Estimated by a model fitted to DFT

| formula | method | remark | ideal work of separation [J m-2] |
|---|---|---|---|
| AuSn4 (010)/MgTa2O6 (100) stack | estimated r2SCAN+rVV10 | this method failed a lab check: work of separation | 0.41 |
| Nb4O5 (100)/BaNiO3 (11-20) stack | estimated r2SCAN+rVV10 | this method failed a lab check: work of separation | 3.4 |
| Fe (110)/Au2O3 (110) stack | estimated r2SCAN+rVV10 | this method failed a lab check: work of separation | 4.62 |
| Sr (0001)/YIr2 (100) stack | estimated r2SCAN+rVV10 | - | 2.45 |